Rough figures, taken from calculations and perturbed at random

[approximate HSE06] 4H-SiC, Ga on Si's site next to Sc on Si's site: energy of the -1/-2 transition above the valence band top = 0.98 eV